Estimated by a model fitted to DFT

At the ML-r2SCAN+rVV10 level, TiPtGe(110) (F4̄3m) covered by PbTiO₃(100) (P4mm) shows a separation work of 1.9 J/m^2.